Surrogate-model predictions

Calculations on tetragonal BaTiO3(100) with a tetragonal CrO2(100) overlayer with ML-predicted r²SCAN+rVV10 (remark: this method failed a lab check: work of separation) yield a separation work of 1.7 J/m².

With ML-predicted r²SCAN+rVV10, we obtain for hexagonal MgTe(10-10) with a cubic PbSe(100) overlayer a separation work of 0.4 J/m².

Calculations on hexagonal LaZn5(11-21) with a bct In(101) overlayer with ML-predicted r²SCAN+rVV10 yield a separation work of 1.7 J/m².

With ML-predicted r²SCAN+rVV10, we obtain for tetragonal SnO2(100) with a cubic LaMg(110) overlayer (remark: this method failed a lab check: work of separation) a separation work of 4.9 J/m².